formula, symmetry, method, unscreened plasma frequency [eV]
LaMn3Ge, "Cmcm, #63", ML-r2SCAN meta-GGA, 1.81